Estimated by a model fitted to DFT

estimated r2SCAN+rVV10 gives a ReO3-type ScF3(100)/tetragonal Ba2CaWO6(001) stack a work of separation W_sep of 1.64 J/m^2.

estimated r2SCAN+rVV10 predicts that a tetragonal WSi2(001)/tetragonal CuGaS2(101) stack (remark: this method failed a lab check: work of separation) has a work of separation W_sep of 1.56 J/m^2.

estimated r2SCAN+rVV10 gives a rutile-type IrO2(110)/hexagonal Hf(0001) stack a work of separation W_sep of 5.96 J/m^2.

estimated r2SCAN+rVV10 gives a tetragonal Ta2Ni(101)/fcc Cu(100) stack a work of separation W_sep of 4.2 J/m^2.

estimated r2SCAN+rVV10 gives a B2 LiTl(100)/rhombohedral BaSnF6(10-10) stack (remark: this method failed a lab check: work of separation) a work of separation W_sep of 1.3 J/m^2.

estimated r2SCAN+rVV10 gives a cubic LuRh2(111)/hexagonal YCu5(0001) stack a work of separation W_sep of 4.43 J/m^2.

estimated r2SCAN+rVV10 predicts that a tetragonal Ni2B(101)/monoclinic HfTe3(001) stack has a work of separation W_sep of 1.48 J/m^2.

estimated r2SCAN+rVV10 predicts that Rh(001)/rock salt-type NaCl(001) (remark: this method failed a lab check: a work of adhesion's change between two substrates) has a work of separation W_sep of 0.6 J/m^2.

estimated r2SCAN+rVV10 gives a FeB-type TiB(101)/cubic MgPd(110) stack a work of separation W_sep of 2.94 J/m^2.

estimated r2SCAN+rVV10 gives La(111)/WSi-terminated W5Si3-type W5Si3(110) (remark: this method has passed no lab check, and failed one on pairs that react) a work of separation W_sep of 3.01 J/m^2.

estimated r2SCAN+rVV10 predicts that a cubic ZrN(100)/tetragonal ZrAl3(101) stack has a work of separation W_sep of 2.18 J/m^2.

estimated r2SCAN+rVV10 predicts that a cubic RuAl(110)/hexagonal ZrNi3(10-10) stack has a work of separation W_sep of 4.62 J/m^2.